According to ML-DFT (r2SCAN), orthorhombic Ga$_{4}$RaSe$_{7}$ (gallium radium selenide) (space group Pmn2$_{1}$, orthorhombic) has a modulus of rigidity (G) of 16.2 GPa. According to ML-DFT (r2SCAN), CaMnPd4 (space group F-43m) has a modulus of rigidity (G) of 42.5 GPa. At the ML-r2SCAN+rVV10 level, Nb2Ag6Se4SO3 (space group R32) shows a modulus of rigidity (G) of 11.7 GPa. At the ML-DFT-PBEsol level, Mg3ZrSnGe3 (space group R3m) shows a modulus of rigidity (G) of 30.6 GPa. At the ML-DFT-PBEsol level, Mn11Ag21 (space group P4/mmm) shows a modulus of rigidity (G) of 39.7 GPa. At the ML-DFT (r2SCAN) level, Hf5Sn9Pd6N10O10 (space group I-4m2) shows a modulus of rigidity (G) of 67 GPa. According to ML-DFT (r2SCAN), tetragonal Mg$_{2}$Pd$_{5}$Ag intermetallic (space group I4/mmm, tetragonal) has a modulus of rigidity (G) of 45.9 GPa. According to ML-r2SCAN+U, MoTeF (space group P21/m) has a modulus of rigidity (G) of 17.5 GPa. According to ML-r2SCAN+rVV10, rhombohedral AgLaRhGe (silver lanthanum rhodium germanide) (space group R3m, rhombohedral) has a modulus of rigidity (G) of 23.4 GPa. At the ML-DFT (r2SCAN) level, tetragonal YFe$_{4}$N$_{4}$ (yttrium iron nitride) (space group I4/m, tetragonal) shows a modulus of rigidity (G) of 73 GPa. At the ML-r2SCAN+U+rVV10 level, monoclinic Mg$_{5}$PrO$_{12}$ (magnesium praseodymium oxide) (space group C2/m, monoclinic) shows a modulus of rigidity (G) of 57 GPa. According to ML-DFT (r2SCAN), Pb2SnO6 (space group Pbcn) has a modulus of rigidity (G) of 58 GPa.